ML-r²SCAN gives IrCu5 (C2/m) a magnetic moment per atom of 0.001 Bohr magnetons per atom.